Output of a DFT surrogate for materials that may not exist (not simulated directly).

* Hf$_3$ON$_3$Cl (No. 166): ML-G0W0 with spin-orbit coupling predicted E$_g$ 3.23 eV
* NaCdAlS$_3$ (No. 9): ML-r2SCAN static dielectric constant 7.4
* Au$_2$(SeO$_3$)$_2$(SeO$_4$) (No. 36), nitrogen atom occupying a selenium lattice site: an ML model of the study of a defect (r2SCAN+rVV10, against HSE06's band edges, with one trapped carrier's self-interaction removed) (remark: further charges may be stable) formation energy of the defect with the Fermi level at mid-gap, under growth conditions that favour it 3.17 eV
* LaAlO$_3$/KTaO$_3$ heterojunction on a (001) NdGaO$_3$ substrate: an ML model of a dielectric-dependent hybrid + SOC (remark: this method failed a lab check) ΔE$_v$ (first layer relative to the second layer) 0.23 eV